Learned estimates of DFT results (not calculations)

compound, method, remark, Φ_Bn [eV]
"RhTe on Si(001), with segregated Ga", ML-r2SCAN with HSE06 band edges, this method failed a lab check, 0.6
β-Ga₂O₃(100)–La₂Sn₅ interface, ML-r2SCAN with HSE06 band edges, this method failed a lab check, 0.3
GaN(0001)–Mo₃Ge interface, ML-r2SCAN with HSE06 band edges, this method failed a lab check, 1.0
SiGe(100)–RhGa interface, ML-r2SCAN with HSE06 band edges, this method failed a lab check, 0.8
InP(110)–RuSb interface, ML-r2SCAN with HSE06 band edges, this method failed a lab check, 0.3
ZnO(101̄0)–Ni₃B interface, ML-r2SCAN with HSE06 band edges, this method failed a lab check, 0.0
ZnO(0001)–Mg interface, ML-r2SCAN with HSE06 band edges, this method failed a lab check, -0.2
N-terminated diamond(100)–ZrTe₃ interface, ML-r2SCAN with HSE06 band edges, this method failed a lab check, 3.2
O-terminated diamond(111)–PdSb interface, ML-r2SCAN with HSE06 band edges, this method failed a lab check, 4.0
Hf3Si2 on GaN(10-10), ML-r2SCAN with HSE06 band edges, this method failed a lab check, 0.7
Pt5Ga3 on diamond(111), ML-r2SCAN with HSE06 band edges, this method failed a lab check, 4.4
AuSb2 on ZnO(0001), ML-r2SCAN with HSE06 band edges, this method failed a lab check, -0.3
InGaAs₂(001)–HfH₂ interface, ML-r2SCAN with HSE06 band edges, this method failed a lab check, -0.2
LaSe on GaN(10-10), ML-r2SCAN with HSE06 band edges, this method failed a lab check, 0.8
AlN(0001)–Hf₂Cu interface, ML-r2SCAN with HSE06 band edges, this method failed a lab check, 2.9
IrGa on 6H-SiC(000-1), ML-r2SCAN with HSE06 band edges, this method failed a lab check, 1.1
HfGa2 on InAlP2(001), ML-r2SCAN with HSE06 band edges, this method failed a lab check, 1.0
SiGe(100)–Zr₃Cu₄Si₂ interface, ML-r2SCAN with HSE06 band edges, this method failed a lab check, 0.5
Cd₂SeTe(001)–RhGa interface, ML-r2SCAN with HSE06 band edges, this method failed a lab check, 0.1
AlGaN₂(101̄0)–PdSn₄ interface, ML-r2SCAN with HSE06 band edges, this method failed a lab check, 1.9
Si(111)–Mg₂Er interface, ML-r2SCAN with HSE06 band edges, this method failed a lab check; 4f levels left out, 0.3
H-terminated diamond(110)–Pd₃B interface, ML-r2SCAN with HSE06 band edges, this method failed a lab check, 4.9
"Si(111)–HfRu interface, with Ga segregated at the interface", ML-r2SCAN with HSE06 band edges, this method failed a lab check, 0.5
V3Si on c-BN(110), ML-r2SCAN with HSE06 band edges, this method failed a lab check, 3.1